Machine-learning estimates, not calculations

{"compound": "LiTaO3", "space_group": "R3c", "system": "Te migration by the interstitial mechanism, rhombohedral, charge 0", "method": "surrogate HSE", "migration barrier [eV]": 0.98}
{"compound": "CaF2", "space_group": "Fm-3m", "system": "Hf migration by the interstitial mechanism, fluorite-type, charge +4", "method": "ML-predicted r²SCAN", "migration barrier [eV]": 2.85}
{"compound": "ZnS", "space_group": "F-43m", "system": "Pd migration by the interstitial mechanism, zinc-blende, charge +1", "method": "surrogate r²SCAN", "migration barrier [eV]": 0.37}
{"compound": "GeO2", "space_group": "P42/mnm", "system": "S migration by the vacancy mechanism, rutile, on O's site, paired with a vacancy of O, charge +2", "method": "estimated r²SCAN", "migration barrier [eV]": 2.72}
{"compound": "Ag", "system": "vacancy-mediated K diffusion on the Ag sublattice", "method": "ML-predicted r²SCAN", "migration barrier [eV]": 0.99}
{"compound": "monoclinic Al2O3", "space_group": "No. 12", "system": "Cu diffusing interstitially, θ-phase, q = 0", "method": "estimated r²SCAN", "migration barrier [eV]": 0.13}
{"compound": "monoclinic ordered Hf0.5Zr0.5O2", "space_group": "No. 7", "system": "Cr diffusing interstitially, ordered ferroelectric, q = +2", "method": "ML-estimated r²SCAN", "migration barrier [eV]": 2.23}
{"compound": "ZnO", "system": "vacancy-mediated As diffusion on the Zn sublattice, q = +1", "method": "ML-r²SCAN", "migration barrier [eV]": 2.08}
{"compound": "monoclinic HfO2", "space_group": "No. 14", "system": "Fe diffusing interstitially, monoclinic, q = +2", "method": "ML-predicted HSE", "migration barrier [eV]": 3.43}
{"compound": "orthorhombic NiSi", "space_group": "No. 62", "system": "vacancy-mediated Pd diffusion on the Si sublattice, orthorhombic", "method": "ML-estimated r²SCAN", "migration barrier [eV]": 1.83}
{"compound": "Ge", "system": "Mo diffusing interstitially, q = +3", "method": "ML-estimated HSE", "migration barrier [eV]": 1.47}
{"compound": "cubic SiC", "space_group": "No. 216", "system": "Co diffusing interstitially, 3C, q = +1", "method": "ML-estimated HSE", "migration barrier [eV]": 2.82}
{"compound": "Si", "system": "W diffusing interstitially, q = 0", "method": "estimated r²SCAN", "migration barrier [eV]": 1.97}
{"compound": "tetragonal ordered In0.5Ga0.5As", "space_group": "No. 115", "system": "Ti diffusing interstitially, ordered zinc-blende, q = 0", "method": "ML-predicted r²SCAN", "migration barrier [eV]": 0.9}
{"compound": "GaSb", "system": "S diffusing interstitially, q = +2", "method": "ML-estimated r²SCAN", "migration barrier [eV]": 1}
{"compound": "tetragonal SnO2", "space_group": "No. 136", "system": "Fe diffusing interstitially, rutile, q = +3", "method": "ML-estimated HSE", "migration barrier [eV]": 0.52}
{"compound": "GaN", "system": "H diffusing interstitially, q = -1", "method": "ML-r²SCAN", "migration barrier [eV]": 1.66}
{"compound": "tetragonal ZrO2", "space_group": "No. 137", "system": "Sb diffusing interstitially, tetragonal, q = +3", "method": "surrogate r²SCAN", "migration barrier [eV]": 2.02}
{"compound": "ZnSe", "system": "vacancy-mediated F diffusion on the Se sublattice, q = +1", "method": "ML-predicted r²SCAN", "migration barrier [eV]": 2.2}
{"compound": "SnO", "space_group": "P4/nmm", "system": "W migration by the interstitial mechanism, tetragonal, charge +6", "method": "ML-r²SCAN", "migration barrier [eV]": 1.62}
{"compound": "CdTe", "system": "vacancy-mediated Br diffusion on the Te sublattice, q = -1", "method": "ML-predicted HSE", "migration barrier [eV]": 1.74}
{"compound": "cubic TiC", "space_group": "No. 225", "system": "vacancy-mediated Mg diffusion on the Ti sublattice, rock-salt", "method": "ML-r²SCAN", "migration barrier [eV]": 4.9}
{"compound": "MgO", "system": "B diffusing interstitially, q = +1", "method": "surrogate HSE", "migration barrier [eV]": 1.71}
{"compound": "GaP", "system": "Pd diffusing interstitially, q = +2", "method": "surrogate HSE", "migration barrier [eV]": 0.8}
{"compound": "cubic BN", "space_group": "No. 216", "system": "Se diffusing interstitially, zinc-blende, q = 0", "method": "surrogate r²SCAN", "migration barrier [eV]": 2.41}
{"compound": "AlAs", "system": "Ca diffusing interstitially, q = +2", "method": "ML-estimated r²SCAN", "migration barrier [eV]": 1.51}
{"compound": "ZnTe", "system": "Sn diffusing interstitially, q = +2", "method": "estimated r²SCAN", "migration barrier [eV]": 0.93}
{"compound": "hexagonal WSe2", "space_group": "No. 194", "system": "Be diffusing interstitially, bulk 2H, q = 0", "method": "ML-r²SCAN", "migration barrier [eV]": 1.09}
{"compound": "hexagonal Si3N4", "space_group": "No. 176", "system": "Mn diffusing interstitially, β-phase, q = +3", "method": "ML-r²SCAN", "migration barrier [eV]": 0.24}
{"compound": "rhombohedral YOF", "space_group": "No. 166", "system": "W diffusing interstitially, rhombohedral, q = +3", "method": "ML-estimated HSE", "migration barrier [eV]": 1.96}
{"compound": "C", "space_group": "Fd-3m", "system": "Nb migration by the vacancy mechanism, diamond-cubic, on C's site, paired with a vacancy of C, charge +2", "method": "estimated r²SCAN", "migration barrier [eV]": 9.31}
{"compound": "cubic TaC", "space_group": "No. 225", "system": "vacancy-mediated Cd diffusion on the C sublattice, rock-salt", "method": "surrogate r²SCAN", "migration barrier [eV]": 4.27}